Estimated by a model fitted to DFT

We ran ML-estimated r2SCAN+rVV10 on a P4_2/mnm Ti2N(110)/Pm-3m Sr3SnO(110) junction and found that its work per unit area to separate the interface into two free surfaces is 1.71 J m⁻².
When I4/mmm Mn2Au(001) on Pnma SrCaGe(001) is calculated with ML-estimated r2SCAN+rVV10 (remark: this method failed a lab check: work of separation), the work per unit area to separate the interface into two free surfaces is 1.58 J m⁻².
When a Fm-3m Co(110)/P-3m1 Ac2O3(01-11) junction is calculated with ML-estimated r2SCAN+rVV10 (remark: this method failed a lab check: work of separation), the work per unit area to separate the interface into two free surfaces is 1.43 J m⁻².
When a Pm-3m Cu3Au(110)/R-3 BiI3(01-12) junction is calculated with ML-estimated r2SCAN+rVV10 (remark: this method failed a lab check: work of separation), the work per unit area to separate the interface into two free surfaces is 1.07 J m⁻².
When Fm-3m Ag(110) on I4/mmm Ca4Sb2O(001) is calculated with ML-estimated r2SCAN+rVV10 (remark: this method failed a lab check: work of separation), the work per unit area to separate the interface into two free surfaces is 1.05 J m⁻².
When a R-3m LaCuO2(01-12)/Pmn2_1 Cu2HgSiS4(010) junction is calculated with ML-estimated r2SCAN+rVV10, the work per unit area to separate the interface into two free surfaces is 0.71 J m⁻².
We ran ML-estimated r2SCAN+rVV10 on a Fm-3m Co2FeAl(111)/R-3m Th3N4(0001) junction (remark: this method failed a lab check: work of separation) and found that its work per unit area to separate the interface into two free surfaces is 3.25 J m⁻².
When a Fm-3m HgPo(110)/Pnma GdGaO3(100) junction is calculated with ML-estimated r2SCAN+rVV10 (remark: this method failed a lab check: work of separation), the work per unit area to separate the interface into two free surfaces is 0.67 J m⁻².